## InAl2As3 [P-4m2]
ML-r2SCAN results
remark: without LO-TO splitting
highest optical phonon frequency at Γ: 370 cm^-1

## Ge12H16Br2N2Li2O7S2 [No. 5]
ML-r2SCAN+rVV10 results
remark: without LO-TO splitting
highest optical phonon frequency at Γ: 3551 cm^-1

## BaSrAsCl [No. 129]
ML-r2SCAN results
remark: without LO-TO splitting
highest optical phonon frequency at Γ: 182 cm^-1

## Cs2OsF6 [No. 225]
ML-r2SCAN+U results
remark: without LO-TO splitting
highest optical phonon frequency at Γ: 592 cm^-1